Surrogate-model predictions

| Formula | System | Functional | Pairing energy for Fermi energy at the valence band edge (energy cost of separating the pair) [eV] |
|---|---|---|---|
| wurtzite GaN | carbon dopant on a nitrogen site complexed with an arsenic dopant on a gallium site | ML-predicted HSE06 hybrid DFT | 0.75 |